Machine-learning estimates, not calculations

| Compound | Symmetry | System | Method | Result |
|---|---|---|---|---|
| diamond-cubic Ge | Fd-3m | nearest-neighbour configuration of an interstitial C atom and one As atom in place of a host Ge atom | estimated HSE06 | pair binding energy for a Fermi level at the conduction band's bottom 0.76 eV |
| alpha-quartz SiO2 | - | H_i defect paired with Fe substituting for Si at nearest-neighbour distance | ML-estimated HSE06 | binding energy (positive if they attract) (Fe_Si(-1) + H_i(-1) → Fe_Si–H_i(-2)) -0.78 eV |